Surrogate-model predictions

estimated HSE06 predicts that a Hf_Al substitution paired with sulfur in place of one oxygen atom in α-Al2O3 has a pair binding energy at total charge +2 of -0.26 eV.
ML-HSE06 predicts that a sodium atom at an interstitial site beside a copper interstitial in 4H-SiC has a fixed-charge binding energy (q = 0) of 0.98 eV.
ML-HSE06 gives the nearest-neighbour pair of substitutional Cu on the Ga site and the Ca_Ga substitutional defect in wurtzite GaN (space group P63mc) a binding energy of the neutral pair of 0.66 eV.
ML-HSE06 predicts that the Ge_Ga-F_i complex in beta-Ga2O3 has a pair binding energy for a Fermi level at the conduction band's bottom of 0.49 eV.
ML-HSE06 gives B substituting for Hf paired with an extra, interstitial O atom in monoclinic HfO2 a binding energy in the neutral charge state of 1.45 eV.
estimated HSE06 gives the 1NN complex of S occupying one Si site with an extra Mn atom between lattice sites in silicon a binding energy associated with S_Si(0) + Mn_i(0) → S_Si–Mn_i(0) of 1.5 eV.
surrogate HSE06 predicts that Mo on the Zr sublattice as a nearest neighbour of N at a site normally held by O in monoclinic ZrO2 has a binding energy for all-neutral constituents of 2.44 eV.